Y3LaO7 [Cmcm] / ML-r2SCAN meta-GGA / F_vib including zero-point energy at 100 K: 52.1 meV atom⁻¹
Gd3LuCo4O12 [Pc] / ML-r²SCAN+U / F_vib including zero-point energy at 100 K: 65.5 meV atom⁻¹
NiNb3S6 [P63/mcm] / ML-r2SCAN meta-GGA / F_vib including zero-point energy at 100 K: 45.2 meV atom⁻¹
monoclinic BiHf₂ [C2/m] / ML-r²SCAN+rVV10 / F_vib including zero-point energy at 100 K: 11.7 meV atom⁻¹
monoclinic F₇PbTa [P2₁/m] / ML-r2SCAN meta-GGA / F_vib including zero-point energy at 100 K: 45.6 meV atom⁻¹
tetragonal Ba₂O₄Pb [I4/mmm] / ML-r2SCAN meta-GGA / F_vib including zero-point energy at 100 K: 37.1 meV atom⁻¹
orthorhombic Cs₂S₃ [Cmc2₁] / ML-r²SCAN+rVV10 / F_vib including zero-point energy at 100 K: 17.0 meV atom⁻¹
rhombohedral GaLaTe₂ [R3̄m] / ML-r2SCAN meta-GGA / F_vib including zero-point energy at 100 K: 5.1 meV atom⁻¹